# ML estimates for real and hypothetical materials (not calculations)

Compound & Functional & Interface energy [J/m²] \\
\hline
film of Y$_3$Si$_5$ on β-Ga$_2$O$_3$(010) & ML-DFT-r2SCAN & -1.55 \\
Pt2Si on AlGaN2(0001) & ML-DFT-r2SCAN & 1.39 \\
film of ZrCu$_5$ on ZnO(000$\bar{1}$) & ML-DFT-r2SCAN & -1.52 \\
film of Ni$_2$P on ZnO(000$\bar{1}$) & ML-DFT-r2SCAN & 1.19 \\
film of ScNi$_2$Ga on c-BN(110) & ML-DFT-r2SCAN & 2.95 \\
film of Y$_3$Si$_5$ on AlGaSb$_2$(001) & ML-DFT-r2SCAN & 0.27 \\
film of TiAl on Si(111), with Te segregated at the interface & ML-DFT-r2SCAN & 0.63 \\
film of Zn on In$_2$AsP(001) & ML-DFT-r2SCAN & 0.52 \\
film of IrO$_2$ on SiGe(110) & ML-DFT-r2SCAN & -4.89 \\
film of NbGe$_2$ on Cd$_2$SeTe(110) & ML-DFT-r2SCAN & 1.19 \\
film of Cu$_2$Sb on GaAs(110) & ML-DFT-r2SCAN & 0.71 \\
film of LaZn on CdSe(10$\bar{1}$0) & ML-DFT-r2SCAN & -2.17 \\